Estimated by a model fitted to DFT

Task: estimate the ML-predicted r2SCAN+rVV10 result for Bi₂O₃(010) covered by NbGa₃(112) (remark: this method failed a lab check: work of separation).
Answer: work of separation 0.84 J/m²

Task: estimate the ML-predicted r2SCAN+rVV10 result for CuMnAs(100) covered by Cr₅B₃(112).
Answer: work of separation 4.06 J/m²

Q: What does ML-predicted r2SCAN+rVV10 give for Fm-3m Au(111) on Pm-3m FeNi3(100)?
A: The work of separation is 3.55 J/m².

Q: What does ML-predicted r2SCAN+rVV10 give for LaPd₃(111) covered by Ba₂Nb₅O₉(001)?
A: The work of separation is 1.49 J/m².

Task: estimate the ML-predicted r2SCAN+rVV10 result for CaO₂(001) covered by Pd₃Sn(100) (remark: this method failed a lab check: work of separation).
Answer: work of separation 1.27 J/m²

Task: estimate the ML-predicted r2SCAN+rVV10 result for La(001) on rutile-structured IrO₂(101) (remark: this method has passed no lab check, and failed one on pairs that react).
Answer: work of separation 4.96 J/m²

Task: estimate the ML-predicted r2SCAN+rVV10 result for P-4m2 AlGaAs2(100) [zincblende (110)] on Fddd Ag2SO4(011).
Answer: work of separation 1.63 J/m²

Task: estimate the ML-predicted r2SCAN+rVV10 result for TiAl(101) on rock salt-structured KCl(110) (remark: this method failed a lab check: a work of adhesion's change between two substrates).
Answer: work of separation 0.56 J/m²

Q: What does ML-predicted r2SCAN+rVV10 give for CaIn₂P₂(101̄0) covered by Hf₅Al₃N(101̄0) (remark: this method failed a lab check: work of separation)?
A: The work of separation is 1.19 J/m².

Q: What does ML-predicted r2SCAN+rVV10 give for Pnma Pt3Ge2(101) on Fm-3m SrO(100) (remark: this method failed a lab check: work of separation)?
A: The work of separation is 1.08 J/m².

Q: What does ML-predicted r2SCAN+rVV10 give for I4/mmm ZrH2(112) on P4/mcc TaTe4(100)?
A: The work of separation is 1.38 J/m².

Q: What does ML-predicted r2SCAN+rVV10 give for Y₆WO₁₂(101̄1) covered by Cu(110) (remark: this method failed a lab check: work of separation)?
A: The work of separation is 1.28 J/m².